crystal	space group	case	method	remark	result
MgSc4N4	I4/mmm	-	ML-PBEsol	-	phonon-limited resistivity at 300 K 18.7 μΩ cm
BaSr15O16	Im-3m	-	ML-r2SCAN+rVV10	-	electron effective mass 0.55 electron masses
AlNi6Sb3Ru(211) surface	P4_2/mmc	-	ML-RPBE	-	adsorption energy of H by RPBE -0.54 eV
AgInGaAsS2(001) surface	Imm2	-	ML-r2SCAN	-	surface energy 0.38 J/m²
Y2SiO5(001)–Sr(111) interface	-	-	ML-r2SCAN+rVV10 with HSE06 band edges	-	electron barrier 1.75 eV
Fm-3m KCl(100) on P4/mbm V3B2(100)	-	-	ML-r2SCAN+rVV10	this method failed a lab check	work of separation 0.90 J/m²
GaAl2P3	Cc	Si on Al's site	ML-r2SCAN with HSE06 band edges	further charges may be stable	transition level above valence band (+1/0) 2.23 eV
WMo2N6	P6_3/mmc	-	ML-r2SCAN	-	formation energy -0.37 eV per atom
BaAl2	Fd-3m	-	ML-HSE06	-	estimated band gap 0.00 eV
NiIn3(001) surface	Pnma	-	ML-r2SCAN+rVV10	-	work function 4.19 eV
SnSb2Te(11-20) surface	R3m	-	ML-r2SCAN+rVV10	-	work function 4.38 eV
Co4Ni7Ba(01-14) surface	P-3m1	-	ML-r2SCAN	-	work function 3.58 eV
LaLiSm2O8	P-1	-	ML-r2SCAN	-	electron effective mass 1.38 electron masses
cubic Ag2O(110) on top of mullite-type Bi2Al4O9(010), lattice match 2	-	-	ML-r2SCAN+rVV10 with HSE06 band edges	-	valence offset (film less substrate) 1.63 eV
CaMg2BiN	P4/mmm	-	ML-r2SCAN	-	estimated band gap 0.00 eV
LuNbO4	C2/c	C incorporated on the Nb sublattice, Δμ at the growth limit of lowest defect ΔHf	ML-r2SCAN with HSE06 band edges	further charges may be stable	formation energy with Fermi level in mid gap 1.37 eV
CdBeSe2	Pna2_1	Li incorporated on the Be sublattice	ML-r2SCAN with HSE06 band edges	further charges may be stable	transition level above valence band (0/-1) 0.32 eV
glassy Ge0.06As0.07Sb0.28Te0.59	-	-	ML-r2SCAN+rVV10	a learned potential made the glass	density 5.75 g/cm³
Ag2GeTeO6	R-3	at 300 K	ML-r2SCAN	-	isotopically pure lattice thermal conductivity 2.98 W/(m K)
cubic ZnAl2O4(100) grown on tetragonal TiAl3(001)	-	-	ML-r2SCAN+rVV10	this method failed a lab check	work of separation 3.17 J/m²
Ra2Sn3O8	P63mc	-	ML-r2SCAN	-	bulk modulus 96 GPa
R-3m Bi2Te3(0001) on R-3m TlSbTe2(0001)	-	-	ML-r2SCAN+rVV10	this method failed a lab check	work of separation 0.30 J/m²
GdVO4	I4_1/amd	-	ML-r2SCANh	-	electronic permittivity 3.87
KBa7Bi4Sc4O24	P-43m	-	ML-r2SCAN	-	bulk modulus 136 GPa